Surrogate-model predictions

With ML-HSE06 hybrid DFT, we obtain for an interstitial chromium atom neighboring an interstitial lithium atom in sapphire (aluminum(III) oxide) a pairing energy for Crᵢ⁺ + Liᵢ⁺ -> (Crᵢ–Liᵢ)²⁺ (> 0 is attractive) of -0.21 eV.
With surrogate HSE06 hybrid DFT, we obtain for sodium at the carbon position neighboring tellurium at the carbon position in 4H-carborundum a pairing energy for Na_C²⁻ + Te_C²⁺ -> (Na_C–Te_C)⁰ (> 0 is attractive) of 2.04 eV.
Calculations on B on C's site next to interstitial H in C [Fd-3m] with ML-estimated HSE06 hybrid DFT yield a pairing energy for B_C⁻ + Hᵢ⁻ -> (B_C–Hᵢ)²⁻ (> 0 is attractive) of -1.33 eV.
Calculations on zirconium at the gallium position neighboring an interstitial fluorine atom in alpha-gallium mononitride with surrogate HSE06 hybrid DFT yield a pairing energy for Zr_Ga⁺ + Fᵢ⁺ -> (Zr_Ga–Fᵢ)²⁺ (> 0 is attractive) of 0.04 eV.
With ML-predicted HSE06 hybrid DFT, we obtain for lutetium at the hafnium position neighboring a missing oxygen atom in polar orthorhombic hafnium(IV) oxide [Pca2₁] a pairing energy for EF = Ev + Eg/2 (> 0 is attractive) of 0.72 eV.
Calculations on carbon at the zirconium position neighboring an oxygen interstitial in monoclinic zirconium(IV) oxide [P2₁/c] with ML-HSE06 hybrid DFT yield a pairing energy for C_Zr⁰ + Oᵢ⁰ -> (C_Zr–Oᵢ)⁰ (> 0 is attractive) of 0.8 eV.
Calculations on magnesium at the gallium position neighboring an interstitial beryllium atom in monoclinic gallium sesquioxide with ML-HSE06 hybrid DFT yield a pairing energy for Mg_Ga⁻ + Beᵢ²⁺ -> (Mg_Ga–Beᵢ)⁺ (> 0 is attractive) of 1.16 eV.
Calculations on an interstitial fluorine atom neighboring an interstitial sodium atom in elemental silicon-I with estimated HSE06 hybrid DFT yield a pairing energy for neutral defects (> 0 is attractive) of 1.5 eV.
With ML-HSE06 hybrid DFT, we obtain for Ag on Si's site next to a vacancy of Si in beta-Si3N4 [P63/m] a pairing energy for Ag_Si⁻ + v_Si⁰ -> (Ag_Si–v_Si)⁻ (> 0 is attractive) of 2.32 eV.